## MnBaO₂At (Cmcm)
ML-r2SCAN+U results
predicted band gap E_g: 2.48 eV

## amorphous Nb80Ti13Al7 oxide
ML-r2SCAN with HSE06's shift results
remark: a learned potential made the glass; this method failed a lab check
predicted Tauc gap energy E_T: 4.16 eV

## (0 0 1)-oriented Tm₅PdW₂ surface (P4/mmm)
ML-r²SCAN results
E_surf: 1.05 J/m²

## amorphous In68Hf17Ga15 oxide
ML-r2SCAN+rVV10 results
remark: a learned potential made the glass
ΔE_f: -2.18 eV per atom